Approximate values from a learned model for known or invented materials (not first-principles results)

ML-r2SCAN+rVV10 with HSE06 band edges run on α-In2Se3 monolayer (octahedral In down)/HfTe2 interface (remark: this method failed a lab check) finished: n-type barrier height = -0.2 eV